# Surrogate-model predictions for materials that may not exist (not simulated directly)

rhombohedral NiSbO2 [R-3m]
functional: ML-r²SCAN+U
plasma frequency: 5.99 eV

amorphous Y0.43Si0.36B0.21O0.672N0.672
functional: ML-r²SCAN+rVV10
remark: a learned potential made the glass
formation energy: -2.33 eV/atom

Ni(001)/SrVO3(110) (cubic perovskite type)
functional: ML-r²SCAN+rVV10
remark: this method failed a lab check
work of separation: 1.77 J/m²

triclinic KSc2TcCCl7 [P-1]
functional: ML-r²SCAN+rVV10
formation energy: -1.87 eV per atom